Surrogate-model predictions

[ML-HSE06] anatase TiO2 in I41/amd, vacancy on the O sublattice as a nearest neighbour of a single La atom replacing Ti: binding energy of the complex formed via La_Ti(-1) + v_O(+2) → La_Ti–v_O(+1) = 0.36 eV
[ML-HSE06] θ-Al2O3, Li on Al's site next to a vacancy of Al: binding energy with the Fermi level at the valence band's top = 0.41 eV